| Formula | Symmetry | Functional | Imaginary part of the dielectric constant due to interband transitions at 0.5 eV |
|---|---|---|---|
| monoclinic Au4Sn2Rh3 | C2/m | ML-r2SCAN+rVV10 | 62 |